Machine-learning estimates for possibly hypothetical materials:

Ca4Mg2V3Pt2RhO18 (P-1) / ML-r²SCAN / ΔE to next VB (same spin): 0.024 eV
W₂PuO₆ (Pnnm) / ML-r²SCAN+U shifted to the HSE06 gap / optical absorption coefficient for vertical transitions at a wavelength of 589 nm: 21.9 per μm
Mn₆AgGe₂₁Pd₂ (R3̄m) / ML-r²SCAN / αs (opaque sample): 39.2 %
Li6HgZrO6 (P21) / ML-HSE / estimated energy gap including spin-orbit interaction: 3.63 eV
AcBiOSe₂ (P4/nmm) / ML-r²SCAN+rVV10 / estimated direct gap Eg,dir with spin-orbit coupling included: 0.36 eV
Tb2VFeCuSO12 (P1) / ML-r²SCAN / vibrational free energy F_vib at T = 298 K: 46 meV per atom
Ru₂O₂(SiO₃) (Ama2) / ML-r²SCAN / single-crystal elastic constant C11: 351 GPa
TlCoSbO4 (Imma) / ML-r²SCAN / E(lowest non-FM order) − E(FM): -9 meV per magnetic atom
AlTiV₂C₃ (Cm) / ML-r²SCAN / resistivity × MFP along the best axis: 13.7 ×10⁻¹⁶ Ω m²
Ba₂NiRhSn₄ (Amm2) / ML-r²SCAN / reflectivity at 650 nm: 41.3 %
Cu₄MnSi₂S₇ (C2) / ML-r²SCAN and PBEsol+U / maximum longitudinal piezoelectric voltage coefficient: 18 mV m/N
LaScSb₂ (R3̄m) / ML-r²SCAN+rVV10 / transverse speed of sound: 2.46 km s⁻¹
YCuSeS (R-3m) / ML-r²SCAN+rVV10 shifted to the HSE06 gap / refractive index at 589 nm for light polarized along c: 2.99
V₂Mn₃Fe (P6₃/mmc) / ML-r²SCAN / unscreened intraband plasma energy: 2.45 eV
Cs4BrClF2 (P2/m) / ML-r²SCAN+rVV10 / minimum lattice thermal conductivity: 0.288 W m-1 K-1
C₈H₇BrPt₂Al (P1̄) / ML-r²SCAN+rVV10 / estimated Eg^dir: 1.52 eV